Estimated by a model fitted to DFT

low quartz (SiO2), Ag_Si-Cu_i complex | ML-HSE06 (remark: shallow levels aren't counted) | thermodynamic charge transition level (+1/0) from the valence band 2.03 eV
Ga2O3 (space group C2/m), Bi on interstitial sites carrying total charge +1, β-phase | surrogate r2SCAN | diffusion barrier 0.69 eV
monoclinic ZrO2, Cu_Zr-Li_i complex | estimated HSE06 (remark: shallow levels aren't counted) | ε(+1/0) − E_V 0.71 eV
diamond-cubic Ge (space group Fd-3m), P_Ge substitutional defect with a single C interstitial as its nearest neighbour | ML-HSE06 | binding energy when E_F lies at mid-gap 0.59 eV